Surrogate-model predictions

Formula, Functional, Work of separation [J m⁻²]
I4/mmm Gd2BiO2(103)/Pm-3m PdCu3(100), surrogate r2SCAN+rVV10, 1.7